formula & method & remark & result \\
\hline
In0.6875Ga0.3125P/Hg0.125Mg0.875S0.9375Te0.0625 on GaAs(001) & ML-HSE06+SOC & this method failed a lab check & CBO (Hg$_{0.125}$Mg$_{0.875}$S$_{0.9375}$Te$_{0.0625}$ relative to In$_{0.6875}$Ga$_{0.3125}$P) 0.12 eV \\
Zn0.4375Mg0.5625S0.25Se0.75/Si0.5Ge0.5 on Si0.75Ge0.25(001) & ML-HSE06+SOC & this method failed a lab check & CBO (Si$_{0.5}$Ge$_{0.5}$ relative to Zn$_{0.4375}$Mg$_{0.5625}$S$_{0.25}$Se$_{0.75}$) -0.15 eV \\
In0.5Ga0.5As0.25P0.75/In0.8125Ga0.1875As0.5P0.5 on InP(001) & ML-HSE06+SOC & this method failed a lab check & CBO (In$_{0.8125}$Ga$_{0.1875}$As$_{0.5}$P$_{0.5}$ relative to In$_{0.5}$Ga$_{0.5}$As$_{0.25}$P$_{0.75}$) -0.27 eV \\
Si$_{0.0625}$Ge$_{0.84375}$Sn$_{0.09375}$/GaP$_{0.1875}$As$_{0.8125}$ heterojunction on a (110) Ge substrate & ML-HSE06+SOC & this method failed a lab check & CBO (GaAs$_{0.8125}$P$_{0.1875}$ relative to Si$_{0.0625}$Ge$_{0.84375}$Sn$_{0.09375}$) 0.18 eV \\
Ga$_{0.75}$In$_{0.25}$As/Ga$_{0.3125}$Al$_{0.6875}$As heterojunction on a (001) MgS substrate & ML-HSE06+SOC & this method failed a lab check & CBO (Al$_{0.6875}$Ga$_{0.3125}$As relative to In$_{0.25}$Ga$_{0.75}$As) 0.48 eV \\
Ga$_{0.375}$In$_{0.625}$Sb/InP$_{0.3125}$As$_{0.6875}$ heterojunction on a (001) GaSb substrate & ML-HSE06+SOC & this method failed a lab check & CBO (InAs$_{0.6875}$P$_{0.3125}$ relative to In$_{0.625}$Ga$_{0.375}$Sb) -0.59 eV \\
InP$_{0.3125}$As$_{0.6875}$/InP$_{0.875}$As$_{0.125}$ heterojunction on a (110) GaAs substrate & ML-HSE06+SOC & this method failed a lab check & CBO (InAs$_{0.125}$P$_{0.875}$ relative to InAs$_{0.6875}$P$_{0.3125}$) 0.27 eV \\
In0.25Al0.75Sb/CdSe0.6875Te0.3125 on InAs(110) & ML-HSE06+SOC & this method failed a lab check & CBO (CdSe$_{0.6875}$Te$_{0.3125}$ relative to In$_{0.25}$Al$_{0.75}$Sb) -0.97 eV \\
Al$_{0.5}$In$_{0.5}$As/Al$_{0.25}$In$_{0.75}$P heterojunction on a (001) InP substrate & ML-HSE06+SOC & this method failed a lab check & CBO (In$_{0.75}$Al$_{0.25}$P relative to In$_{0.5}$Al$_{0.5}$As) 0.10 eV \\
Ge/Si0.46875Ge0.53125 on Si(110) & ML-HSE06+SOC & this method failed a lab check & CBO (Si$_{0.46875}$Ge$_{0.53125}$ relative to Ge) -0.03 eV \\
InAs/Ga$_{0.9375}$In$_{0.0625}$Sb heterojunction on a (001) InP substrate & ML-HSE06+SOC & this method failed a lab check & CBO (In$_{0.0625}$Ga$_{0.9375}$Sb relative to InAs) 0.98 eV \\
GaN/In0.125Al0.6875Ga0.1875N on GaN(10−10) & ML-HSE06+SOC & this method failed a lab check & CBO (In$_{0.125}$Al$_{0.6875}$Ga$_{0.1875}$N relative to GaN) 0.31 eV \\
In0.9375Al0.0625As0.875Sb0.125/In0.3125Al0.6875As0.25Sb0.75 on Al0.8125Ga0.1875Sb(001) & ML-HSE06+SOC & this method failed a lab check & CBO (In$_{0.3125}$Al$_{0.6875}$As$_{0.25}$Sb$_{0.75}$ relative to In$_{0.9375}$Al$_{0.0625}$As$_{0.875}$Sb$_{0.125}$) 1.20 eV \\
In$_{0.5}$Ga$_{0.5}$P$_{0.875}$Sb$_{0.125}$/Zn$_{0.125}$Cd$_{0.875}$S$_{0.25}$Se$_{0.75}$ heterojunction on a (110) Zn$_{0.25}$Mg$_{0.75}$Se substrate & ML-HSE06+SOC & this method failed a lab check & CBO (Zn$_{0.125}$Cd$_{0.875}$S$_{0.25}$Se$_{0.75}$ relative to In$_{0.5}$Ga$_{0.5}$P$_{0.875}$Sb$_{0.125}$) -0.26 eV \\
In$_{0.125}$Al$_{0.875}$As$_{0.5}$P$_{0.5}$/AlP$_{0.875}$As$_{0.125}$ heterojunction on a (001) In$_{0.125}$Ga$_{0.875}$P substrate & ML-HSE06+SOC & this method failed a lab check & CBO (AlAs$_{0.125}$P$_{0.875}$ relative to In$_{0.125}$Al$_{0.875}$As$_{0.5}$P$_{0.5}$) -0.12 eV \\
Ga$_{0.125}$Al$_{0.875}$Sb/AlSb heterojunction on a (001) InP substrate & ML-HSE06+SOC & this method failed a lab check & CBO (AlSb relative to Al$_{0.875}$Ga$_{0.125}$Sb) -0.03 eV \\